## CuInZrTe2S in P-1
ML-vdW-DF-cx results
estimated band-gap energy: 0.00 eV

## tetragonal MnGa(001)/orthorhombic RbO(011) interface, coincidence cell 2
ML-r²SCAN+rVV10 results
remark: this method failed a lab check
work of separation (WoS): 0.39 J m⁻²

## In0.4375Ga0.5625Sb/CdSe on InAs(001)
ML-HSE06 + SOC results
remark: this method failed a lab check
barrier height for electrons going from In0.4375Ga0.5625Sb to CdSe: -0.54 eV

## orthorhombic ScFe in Ibam, #72
ML-r²SCAN results
Drude plasma energy ħΩ_p: 2.41 eV

## monoclinic Nd2Ge3O9 in P21, #4, (100) slab
ML-r²SCAN results
surface energy: 0.96 J m⁻²

## amorphous Te50Ti43Zr7 oxide
ML-r²SCAN results
remark: a learned potential made the glass
static dielectric constant: 23.7

## tetragonal Rh4Ga2Al3 in I4/mmm, #139, (001) slab
ML-r²SCAN results
E_vac − E_F: 3.79 eV

## monolayer antimonene in contact with NbC(100)
ML-r²SCAN+rVV10 with HSE06 band edges results
remark: this method failed a lab check
n-SBH: 0.43 eV

## amorphous Ni63Hf37 oxide
ML-r²SCAN+rVV10 results
remark: a learned potential made the glass
modulus of elasticity: 125 GPa

## a-ZrO2 covered by crystalline Sc3TaN4
ML-r²SCAN results
remark: a learned potential made the glass; this method failed a lab check
effective metal work function: 3.49 eV

## monoclinic CuOF2 in C2/m, #12
ML-r²SCAN+rVV10 results
electron effective mass: 9.6 m_e

## film of orthorhombic WTe2(001) on monoclinic SrAl4O7(100)
ML-r²SCAN+rVV10 with HSE06 band edges results
remark: this method failed a lab check
n-SBH: 3.52 eV